# Neural-network predictions (not calculations)

Q: What does ML-r2SCAN+rVV10 give for amorphous zirconium gallium oxide (Zr0.73Ga0.27O1.865) (remark: a learned potential made the glass)?
A: The formation energy per atom (E_form) is -3.27 eV per atom.

Task: estimate the ML-r2SCAN+rVV10 result for amorphous Zr51Mg49 oxide (remark: a learned potential made the glass).
Answer: formation energy per atom (E_form) -3.36 eV per atom